Formula, Space group, Functional, Electronic polarisability [Å³ per formula unit]
orthorhombic strontium orthosilicate, "Ama2, orthorhombic", ML-HSE, 9.5
orthorhombic Mg2Al2Cd6S11, "Pna21, orthorhombic", ML-r²SCAN, 59.1
monoclinic Zn4Be13S16, "C2, monoclinic", ML-r²SCAN, 62.1
orthorhombic KInS2, "P212121, orthorhombic", ML-r²SCAN, 13.7
rhombohedral Sr3InGaO6, "R-3c, rhombohedral", ML-HSE, 17.0
PuSeO4, Cmmm, ML-HSE, 10.9
orthorhombic K3Na3NiP4O14, "Cmce, orthorhombic", ML-HSE, 25.0
triclinic ZnMnSiO4, "P-1, triclinic", ML-HSE, 8.0
trigonal SrMoSbO6, "P-31c, trigonal", ML-HSE, 14.8
Er(HSO4)3, P21/c, ML-HSE, 17.0
rhombohedral ZnMnTi2O6, "R3, rhombohedral", ML-HSE, 14.1
CsCrV2O7, P2/c, ML-HSE, 18.1
La21Te21C6N11, Cm, ML-r²SCAN and r²SCAN+rVV10, 85
triclinic K2NaGaF6, "P-1, triclinic", ML-HSE, 7.9
KNaCu6S4, R-3m, ML-r²SCAN+rVV10 and HSE06, 33.2
orthorhombic Cs2AgVS4, "Fddd, orthorhombic", ML-r²SCAN and r²SCAN+rVV10, 29.7